crystal, symmetry, system, method, result
Cs2FeTe2, Ibam, temperature: 300, ML-r2SCAN+rVV10, "κL (avg., isotopically pure, 300 K, r2SCAN-BTE) 0.73 W/(m·K)"
ordered Zn0.2Mg0.8Te, I-4m2, temperature: 300, ML-r²SCAN, "κL (avg., isotopically pure, 300 K, r2SCAN-BTE) 10.7 W/(m·K)"
Ag2BeIn2S5, C2221, temperature: 300, ML-r²SCAN, "κL (avg., isotopically pure, 300 K, r2SCAN-BTE) 1.01 W/(m·K)"
CuCd2O3, C2/c, calculated at 300 K, ML-r²SCAN, isotopically pure lattice thermal conductivity 6.4 W/(m·K)
ordered CdTe0.8Se0.2, Imm2, calculated at 300 K, ML-r²SCAN, isotopically pure lattice thermal conductivity 3.7 W/(m·K)
LiCo2S4, C222, -, ML-r2SCAN+rVV10, "κL (avg., isotopically pure, 300 K, r2SCAN-BTE) 8.6 W/(m·K)"
ZnSiSb2, I-42d, -, ML-r²SCAN, "κL (avg., isotopically pure, 300 K, r2SCAN-BTE) 22.3 W/(m·K)"
BaIn2SiS4, C2, calculated at 300 K, ML-r2SCAN+rVV10, isotopically pure lattice thermal conductivity 0.61 W/(m·K)
Li2InHg4BS8, I-4, calculated at 300 K, ML-r²SCAN, isotopically pure lattice thermal conductivity 0.58 W/(m·K)
Ce3AgGeS7, P63, temperature: 300, ML-r2SCAN+rVV10, "κL (avg., isotopically pure, 300 K, r2SCAN-BTE) 1.95 W/(m·K)"
Sr4LiY2B3P20, Cc, calculated at 300 K, ML-r²SCAN, isotopically pure lattice thermal conductivity 1.14 W/(m·K)
Ra2YWO6, R-3m, calculated at 300 K, ML-r2SCAN+U, isotopically pure lattice thermal conductivity 2.48 W/(m·K)